Task: estimate the ML-r2SCAN meta-GGA result for SrCa2Sn2 in C2/m.
Answer: Drude plasma energy ħΩ_p 0.83 eV